compound  symmetry  functional  remark  result
amorphous Sn0.8P0.2O2.1 on 4H-SiC  -  ML-r²SCAN with hybrid band edges  a learned potential made the glass; this method failed a lab check  conduction band offset Ec(Sn0.8P0.2O2.1) − Ec(4H-SiC) -1.36 eV
Nb2Ir2Au(100) surface  #127  ML-DFT (r2SCAN)  -  E_vac − EF 4.63 eV
InPaF5  P21/c  ML-DFT (r2SCAN)  -  formation energy per atom -3.47 eV/atom
Si34.8Zr2.2O40.9N22 glass  -  ML-r²SCAN+rVV10  a learned potential made the glass  E_form -2.23 eV/atom
BaCa6BeSi2As13  #4  ML-r²SCANh  -  static εr 15.6
RbPrHP3O10  #2  ML-DFT (r2SCAN)  4f levels left out  predicted bandgap energy 6.26 eV
amorphous Si0.67Ta0.26Sr0.07O2.06  -  an ML model of a learned potential  -  dens. 3.69 g/cc
Ca2Ta2O7  #4  ML-DFT (r2SCAN)  -  electronic part of the relative permittivity (εel) 4.20